Approximate values from a learned model for materials that may not exist (not simulated directly).

1. a-ZrO2–Ir3Ru interface: ML-DFT (r2SCAN) (remark: a learned potential made the glass; this method failed a lab check) effective work function 4.74 eV
2. a-ZrO2–Cu3Mg interface: ML-DFT (r2SCAN) (remark: a learned potential made the glass; this method failed a lab check) effective work function 3.72 eV
3. Cd3La on amorphous Al2O3: ML-DFT (r2SCAN) (remark: a learned potential made the glass; this method failed a lab check) effective work function 3.48 eV
4. a-HfO2–largely disordered PbPd interface, with 4.5 O/nm² at the interface: ML-DFT (r2SCAN) (remark: a learned potential made the glass; this method failed a lab check) effective work function 5.34 eV
5. a-SiO2–crystalline VWN2 interface: ML-DFT (r2SCAN) (remark: a learned potential made the glass; this method failed a lab check) effective work function 3.87 eV
6. Re3N on amorphous SiO2: ML-DFT (r2SCAN) (remark: a learned potential made the glass; this method failed a lab check) effective work function 4.34 eV
7. SbTl on amorphous HfO2: ML-DFT (r2SCAN) (remark: a learned potential made the glass; this method failed a lab check) effective work function 4.16 eV
8. a-HfO2–crystalline NiHf interface, with 4.5 O/nm² at the interface: ML-DFT (r2SCAN) (remark: a learned potential made the glass; this method failed a lab check) effective work function 3.70 eV
9. AlGa on amorphous Al2O3 with 2 O/nm² between them: ML-DFT (r2SCAN) (remark: a learned potential made the glass; this method failed a lab check) effective work function 3.83 eV
10. a-Al2O3–crystalline IrZrC2 interface, with 4.5 O/nm² at the interface: ML-DFT (r2SCAN) (remark: a learned potential made the glass; this method failed a lab check) effective work function 4.14 eV
11. a-HfSiO4–Au3Mg interface: ML-DFT (r2SCAN) (remark: a learned potential made the glass; this method failed a lab check) effective work function 4.20 eV
12. MoSi3 on amorphous SiO2: ML-DFT (r2SCAN) (remark: a learned potential made the glass; this method failed a lab check) effective work function 4.33 eV